Estimates for ideal, clean interfaces

At the ML-r2SCAN+rVV10 level, the TaNi3(100) [Pmmn]/Cr3C(001) [Pnma] interface shows an ideal work of separation (W_sep) of 5.13 J/m2.
At the ML-r2SCAN+rVV10 level, the ZrTe2(0001) [P-3m1]/YGe3(001) [Cmcm] interface shows an ideal work of separation (W_sep) of 0.63 J/m2.
At the ML-r2SCAN+rVV10 level, the NbAs(103) [I4_1md]/PrCd(110) [Pm-3m] interface shows an ideal work of separation (W_sep) of 2.03 J/m2.
At the ML-r2SCAN+rVV10 level, the LaPd3(110) [Pm-3m]/C(0001) [P6_3/mmc] interface shows an ideal work of separation (W_sep) of 0.75 J/m2.
At the ML-r2SCAN+rVV10 level, the NdPt2(110) [Fd-3m]/SrRuO3(100) [Pnma] interface shows an ideal work of separation (W_sep) of 3.71 J/m2.
At the ML-r2SCAN+rVV10 level, the CaO(100) [Fm-3m]/PbTiO3(100) [Pm-3m] interface shows an ideal work of separation (W_sep) of 1.29 J/m2.
According to ML-r2SCAN+rVV10, the Sr(111)/WO2(100) (tugarinovite structure) interface (remark: this method has passed no lab check, and failed one on pairs that react) has a separation work of 1.74 J/m2.
At the ML-r2SCAN+rVV10 level, the Ni(001)/PbWO4(101) (scheelite structure) interface (remark: this method failed a lab check: a work of adhesion's change between two substrates) shows a separation work of 1.02 J/m2.